At the ML-r2SCAN+U level, LiVGeO4 (Cmcm) shows a predicted E<sub>gap</sub> of 1.78 eV.
At the ML model of a dielectric-dependent hybrid+SOC level, the LaInO<sub>3</sub>/K<sub>0.5</sub>Na<sub>0.5</sub>SbO<sub>3</sub> heterojunction, coherently strained to (001)-oriented SrZr<sub>0.25</sub>Ti<sub>0.75</sub>O<sub>3</sub> (remark: this method failed a lab check) shows a valence band offset (LaInO<sub>3</sub> relative to K<sub>0.5</sub>Na<sub>0.5</sub>SbO<sub>3</sub>) of 0.75 eV.